At the ML-r2SCAN+rVV10 level, CoAl(110) on NiGe(210) (MnP structure) (remark: this method failed a lab check) shows a work of separation of 2.77 J m⁻². At the ML-HSE06 with spin-orbit coupling level, ScGaO3 in Pnma shows a predicted VBM–CBM gap of 5.88 eV. At the ML-r²SCAN level, non-crystalline Hf0.72La0.28O0.73N0.76 (remark: a learned potential made the glass) shows a static relative permittivity of 25.0. At the ML-r2SCAN+rVV10 level, K2U2PuSe6 in C2/m (remark: without LO-TO splitting) shows an ω_max(Γ) of 186 cm⁻¹. At the ML model of a dielectric-dependent hybrid+SOC level, La0.5Bi0.5ScO3/K0.5Ag0.5TaO3 on LaGaO3(001) (remark: this method failed a lab check) shows a ΔEv (La0.5Bi0.5ScO3 relative to K0.5Ag0.5TaO3) of 0.76 eV. At the ML-r2SCAN with HSE06 band edges level, Sb substituting for Ge in GeSi3 in P-4m2 (in the growth that favours it most) (remark: further charges may be stable) shows a ΔHf (EF = E_VBM + Eg/2) of 0.65 eV. At the ML-r2SCAN+rVV10 with HSE06 band edges level, face-centered cubic Au (110) on a thortveitite-type In2Si2O7 (110) substrate (remark: this method failed a lab check) shows an n-type SBH of 1.37 eV. At the ML-r²SCAN level, Zr10Sc3Al5Sb2N10 in Amm2 shows a plasma frequency of 3.03 eV.